Machine-learning estimates, not calculations

ML-estimated HSE06 hybrid DFT gives a pair made of a tellurium substitutional and a nickel substitutional in alpha-Ge a binding energy (Ni_Ge′′ + Te_Ge^•• ⇌ (Ni_Ge-Te_Ge)^×, energy cost of separating the pair) of 1.46 eV. ML-predicted HSE06 hybrid DFT predicts that a pair made of an oxygen-site vacancy and substitutional iron on the zinc site in ZnGaInO4 in No. 10 (ordered alloy structure) has a binding energy (Fe_Zn^× + V_O^•• ⇌ (Fe_Zn-V_O)^••, energy cost of separating the pair) of 0.24 eV. ML-HSE06 hybrid DFT gives a pair made of a zirconium interstitial and substitutional carbon on the zirconium site in ZrSiO4 in No. 141 a binding energy (C_Zr′′ + Zr_i^× ⇌ (C_Zr-Zr_i)′′, energy cost of separating the pair) of 5.95 eV. surrogate HSE06 hybrid DFT gives a pair made of a calcium interstitial and substitutional zirconium on the calcium site in CaF2 in No. 225 a binding energy (Zr_Ca′ + Ca_i^× + e⁻ ⇌ (Zr_Ca-Ca_i)′′, energy cost of separating the pair) of 2.97 eV. surrogate HSE06 hybrid DFT gives a pair made of substitutional tungsten on the aluminum site and substitutional potassium on the aluminum site in 2H-AlN a binding energy (K_Al′′ + W_Al^• ⇌ (K_Al-W_Al)′, energy cost of separating the pair) of 1.31 eV. ML-estimated HSE06 hybrid DFT gives a pair made of copper at an interstitial site and substitutional phosphorus on the germanium site in zincblende Si0.5Ge0.5 (ordered alloy structure) a binding energy (P_Ge^• + Cu_i^• ⇌ (P_Ge-Cu_i)^••, energy cost of separating the pair) of -0.28 eV. ML-estimated HSE06 hybrid DFT gives a pair made of lithium at an interstitial site and chlorine at an interstitial site in diamond cubic Si in No. 227 a binding energy (neutral pair from neutral constituents, energy cost of separating the pair) of 0.68 eV. ML-predicted HSE06 hybrid DFT gives a pair made of beryllium at an interstitial site and substitutional fluorine on the arsenic site in zincblende GaAs in No. 216 a binding energy (F_As^× + Be_i^× ⇌ (F_As-Be_i)^×, energy cost of separating the pair) of 2.14 eV. ML-predicted HSE06 hybrid DFT gives a pair made of substitutional lithium on the gallium site and substitutional chlorine on the oxygen site in monoclinic Ga2O3 a binding energy (Cl_O^• + Li_Ga^• ⇌ (Cl_O-Li_Ga)^••, energy cost of separating the pair) of 0.79 eV. ML-HSE06 hybrid DFT gives a pair made of lithium at an interstitial site and substitutional fluorine on the nitrogen site in Si2N2O in No. 36 a binding energy (F_N^× + Li_i^• ⇌ (F_N-Li_i)^•, energy cost of separating the pair) of 0.57 eV. estimated HSE06 hybrid DFT gives a pair made of substitutional antimony on the silicon site and substitutional aluminum on the silicon site in low quartz (SiO2) a binding energy (Al_Si′ + Sb_Si^• ⇌ (Al_Si-Sb_Si)^×, energy cost of separating the pair) of 1.14 eV. estimated HSE06 hybrid DFT predicts that a pair made of substitutional selenium on the oxygen site and substitutional lanthanum on the tin site in rutile SnO2 in No. 136 has a binding energy (La_Sn^× + Se_O^•••• ⇌ (La_Sn-Se_O)^••••, energy cost of separating the pair) of 2.32 eV. ML-HSE06 hybrid DFT predicts that a pair made of substitutional gallium on the lanthanum site and substitutional fluorine on the oxygen site in rhombohedral AlLaO3 has a binding energy (neutral pair from neutral constituents, energy cost of separating the pair) of 1.04 eV. estimated HSE06 hybrid DFT predicts that a pair made of lithium at an interstitial site and hydrogen at an interstitial site in CuAu-type In0.5Ga0.5As (ordered alloy structure) has a binding energy (neutral pair from neutral constituents, energy cost of separating the pair) of 0.03 eV. estimated HSE06 hybrid DFT gives C on Sc's site next to Re on Sc's site in cubic Sc2O3 in Ia-3 a binding energy (C_Sc′ + Re_Sc^× ⇌ (C_Sc-Re_Sc)′, energy cost of separating the pair) of 1.62 eV. surrogate HSE06 hybrid DFT predicts that a pair made of substitutional silicon on the germanium site and substitutional boron on the germanium site in rutile GeO2 in No. 136 has a binding energy (B_Ge^• + Si_Ge^× ⇌ (B_Ge-Si_Ge)^•, energy cost of separating the pair) of 0.31 eV. ML-predicted HSE06 hybrid DFT predicts that a pair made of beryllium at an interstitial site and substitutional beryllium on the silicon site in beta-Si3N4 has a binding energy (neutral pair from neutral constituents, energy cost of separating the pair) of 8.72 eV. ML-HSE06 hybrid DFT gives a pair made of substitutional rhenium on the hafnium site and substitutional nitrogen on the oxygen site in monoclinic HfO2 in No. 14 a binding energy (neutral pair from neutral constituents, energy cost of separating the pair) of 2.88 eV. estimated HSE06 hybrid DFT gives a pair made of iron at an interstitial site and substitutional chlorine on the carbon site in zincblende SiC a binding energy (Cl_C^•• + Fe_i^• ⇌ (Cl_C-Fe_i)^•••, energy cost of separating the pair) of -0.24 eV. ML-predicted HSE06 hybrid DFT gives a pair made of manganese at an interstitial site and chlorine at an interstitial site in HfSiO4 in No. 141 a binding energy (Fermi level at the valence band maximum, energy cost of separating the pair) of -1.84 eV. ML-predicted HSE06 hybrid DFT gives a pair made of nitrogen at an interstitial site and substitutional tantalum on the zirconium site in baddeleyite (ZrO2) a binding energy (Ta_Zr^• + N_i′′ ⇌ (Ta_Zr-N_i)′, energy cost of separating the pair) of 0.68 eV. ML-predicted HSE06 hybrid DFT predicts that Na on Y's site next to interstitial Fe in cubic Y2O3 in Ia-3 has a binding energy (Na_Y′′ + Fe_i^× ⇌ (Na_Y-Fe_i)′′, energy cost of separating the pair) of 0.3 eV. ML-HSE06 hybrid DFT gives a pair made of cobalt at an interstitial site and chlorine at an interstitial site in tetragonal TiSrO3 a binding energy (neutral pair from neutral constituents, energy cost of separating the pair) of 0.95 eV. ML-HSE06 hybrid DFT predicts that Ga on Ti's site next to Y on Ti's site in rutile TiO2 in P42/mnm has a binding energy (Ga_Ti′ + Y_Ti^• ⇌ (Ga_Ti-Y_Ti)^×, energy cost of separating the pair) of 0.58 eV.